Rough figures, taken from calculations and perturbed at random.

Approximate HSE puts the binding energy (positive if they attract) (between neutral defects) for a nearest-neighbor K_Sn–Hᵢ pair in romarchite (stannous oxide) at 1.72 eV.
If you need the binding energy (positive if they attract) (between neutral defects) for a nearest-neighbor Ca_La–Mg_Al pair in rhombohedral lanthanum aluminum oxide, approximate HSE gives about 0.29 eV.
Estimated unrelaxed work of separation for crystalline Hf₃YN₄ in contact with Al₂O₃ (remark: a learned potential made the glass) (approximate r²SCAN): 1.64 J/m².
The approximate HSE value of the binding energy (positive if they attract) (Fermi level at mid-gap) for a nearest-neighbor B_Ga–V_Ga pair in zinc-blende gallium(III) arsenide (No. 216) (remark: B_Ga–v_Ga can rearrange into a lower defect; v_Ga can rearrange into a lower defect) is 0.2 eV.
The approximate r2SCAN with HSE06 band edges functional places the hole barrier for the Rh–O-terminated diamond(111) interface (remark: this method failed its lab check) at 1.66 eV.
Result for the Mo–vacancy pair moving on the Ta sublattice in bcc tantalum metal, approximate r²SCAN level, activation energy of diffusion: 4.6 eV.
For interstitial Cl at the Ge/Si(001) interface (1.69×10¹⁴ cm⁻²) (remark: another sort of site lies lower), the energy relative to the main interface site (in place of Ge, in the interior of Ge) expected from approximate r²SCAN is -0.6 eV.
The approximate PBE0 functional places the binding energy (positive if they attract) (Ta_Hf(+1) + v_Hf(-2) → Ta_Hf–v_Hf(-1)) for a nearest-neighbor Ta_Hf–V_Hf pair in ordered Hf₀.₅Zr₀.₅O₂ (No. 7, ordered alloy) (remark: v_Hf can rearrange into a lower defect) at about 0.70 eV.
This section concerns the Sr–vacancy pair moving on the Zr sublattice in monoclinic zirconium oxide (6- charge state) (remark: The guest and the vacancy have formal charges of one sign, so they may repel, and be kept together only by the definition), whose top of the highest hop in which the guest moves in approximate HSE is 2.8 eV.
For a system consisting of interstitial N diffusion in zinc-blende aluminium arsenide (neutral charge state, unpaired electrons: 1), the approximate r²SCAN migration barrier (in all three dimensions) is 1.6 eV.
Evaluating the metastable transition level above valence band (+5/+4) for F on O's site next to N on O's site in HfZrO4 (Pc, an ordered alloy) with approximate r²SCAN gives about -0.30 eV.
The migration barrier (in all three dimensions) for Ag migration by the interstitial mechanism in ZnS (F-43m, zinc-blende, charge +1), according to approximate HSE, is 0.50 eV.
